Predictions of a model fitted to DFT (not first-principles results).

amorphous 80.9SiO2-6.4B2O3-12.8CaO (mol%); ML-r2SCAN+rVV10 (remark: a learned potential made the glass); energy of formation -2.96 eV/atom
orthorhombic Y2PbHgGe2 (Pmmn); ML-DFT-r2SCAN; formation energy per atom -0.59 eV/atom
Pb(111)/scheelite-structured PbWO4(001); ML-r2SCAN+rVV10 with HSE06 band edges; Φ_Bn 0.97 eV
Al0.25Ga0.75As0.875P0.125/AlP heterostructure, strained to GaAs (001); ML-HSE06 + SOC (remark: this method failed a lab check); valence band offset ΔE_v (positive if lower in AlP) 0.74 eV
triclinic HBr3 (P-1); ML-r2SCAN+rVV10; estimated bandgap energy 2.14 eV
monoclinic Na3Sn2BrF6 (P2_1); ML-DFT-r2SCAN; high-frequency dielectric constant ε_∞ 2.81
P63/mmc Ti3Al(0001) on Pbam Bi2Al4O9(010); ML-r2SCAN+rVV10 (remark: this method failed a lab check); ideal work of separation 2.96 J/m²
orthorhombic Zr3MoN6 (Pna2_1), (100)-oriented surface; ML-DFT-r2SCAN; surface energy γ 1.43 J/m²
Sr7CaFe2P14 (P-4), S on P's site; ML-r2SCAN with HSE06 band edges (remark: further charges may be stable); E(+/0) - E_VBM 0.86 eV
Co(10-10) contact to ML PtSe2; ML-r2SCAN+rVV10 with HSE06 band edges (remark: this method failed a lab check); Φ_Bn 1.10 eV
amorphous Si58Hf22Ta11In9 oxide; ML-r2SCAN+rVV10 (remark: a learned potential made the glass); density ρ 4.60 g/cm^3
triclinic Ta5V4Sn2 (P-1); ML-DFT-r2SCAN; formation energy per atom -0.04 eV/atom
amorphous C79H13Na8 at 2.314 g/cm³; ML-r2SCAN+rVV10 (remark: a learned potential made the glass); E 236 GPa
enstatite (MgSiO3); ML-DFT-r2SCAN; static k value 6.8
orthorhombic Cu6Nb5Ga (Cmmm); ML-DFT-r2SCAN; formation energy per atom 0.00 eV/atom
monoclinic SrMg4As8Rh6Au2 (P2_1/m), (10-1)-oriented surface; ML-r2SCAN+rVV10; surface energy γ 1.03 J/m²
CuZn(110) contact to ML GeS; ML-r2SCAN+rVV10 with HSE06 band edges (remark: this method failed a lab check); Φ_Bn 1.07 eV
monoclinic Pd(NO3)2 (P2_1/c), Li in an interstitial position (Li_i); ML-r2SCAN+rVV10 with HSE06 band edges (remark: further charges may be stable); E(+/0) - E_VBM 1.87 eV
Im-3m Li(110) on F-43m ZnTe(100); ML-r2SCAN+rVV10 with HSE06 band edges (remark: this method failed a lab check); Φ_Bn 0.79 eV
La2Ag2Au (I4/mmm); ML-DFT-r2SCAN; shear modulus μ 17.5 GPa
cubic InNi (Pm-3m), neutral In vacancy (VIn), In-rich limit; ML-DFT-r2SCAN; defect formation energy 0.67 eV
amorphous SiO2/HfO2 with an oxide layer of 75% Sr and 25% Ta; ML-DFT-r2SCAN (remark: a learned potential made the glass; this method failed a lab check; the HfO2 is largely crystalline); V_th shift -0.932 V
triclinic Mn6H16C6N2Cl2O (P-1); ML-r2SCAN+rVV10; effective hole mass 16.6 m_0
LaNiPtSn2 (P21/m); ML-r2SCAN, quasi-harmonic to first order; mean linear thermal expansion coefficient at 300 K from r2SCAN 11.4 ×10⁻⁶ K⁻¹